formula	theory	remark	formation energy [eV/atom]
amorphous (Y2O3)0.5(Al2O3)0.387(TiO2)0.113	ML-DFT-r2SCAN	a learned potential made the glass	-3.45
amorphous (La2O3)0.667(SiO2)0.217(TiO2)0.117	ML-DFT-r2SCAN	a learned potential made the glass	-3.47
amorphous Ge27Ga15Se58	ML-r2SCAN+D3	a learned potential made the glass	-0.32
amorphous Ge17Se71S12 (at.%)	ML-r2SCAN+D3	a learned potential made the glass	-0.06
amorphous Ge17As83 (at.%)	ML-r2SCAN+D3	a learned potential made the glass	-0.02
amorphous Si72Ta16La12 oxynitride with 33% N	ML-DFT-r2SCAN	a learned potential made the glass	-2.31
amorphous Si80Ti20 oxynitride with 21% N	ML-DFT-r2SCAN	a learned potential made the glass	-2.48
amorphous Y34Ta33Sr33 oxynitride with 17% N	ML-DFT-r2SCAN	a learned potential made the glass	-2.92
amorphous Ga8As54S38 (at.%)	ML-r2SCAN+D3	a learned potential made the glass	-0.10
amorphous (SiO2)0.491(Al2O3)0.227(MgO)0.282	ML-DFT-r2SCAN	a learned potential made the glass	-3.00
amorphous Si0.74Al0.26O0.935N0.623	ML-DFT-r2SCAN	a learned potential made the glass	-2.12
amorphous (SiO2)0.675(Al2O3)0.205(Y2O3)0.119	ML-DFT-r2SCAN	a learned potential made the glass	-3.14